Machine-learning estimates, not calculations

SiC (F-43m), Hf migration by the vacancy mechanism, 3C, on Si's site, paired with a vacancy of Si, charge -2 by ML-r2SCAN => activation energy for migration 3.99 eV
LiTaO3, +3 state of interstitial La atoms, rhombohedral by ML-r2SCAN => migration enthalpy 2.97 eV
rutile TiO₂, interstitial vanadium diffusion, q=+2 by ML-estimated DFT (r2SCAN) => migration barrier 1.46 eV
LaAlO3, diffusing Sn interstitials in the +2 charge state, rhombohedral by ML-r2SCAN => migration barrier 1.57 eV
CdTe, C interstitial carrying total charge +4, zinc-blende by estimated r2SCAN => diffusion barrier 1.12 eV
Al2O3 (C2/m), Cu_int in the +2 charge state, θ-phase by surrogate r2SCAN => migration barrier 0.49 eV
ZnSe (F-43m), migration of interstitial Zr, zinc-blende, charge +4 by estimated HSE06 => migration barrier 1.85 eV
ZrO2 (P21/c), interstitially diffusing Pd in charge state +4, monoclinic by estimated r2SCAN => migration enthalpy 3.4 eV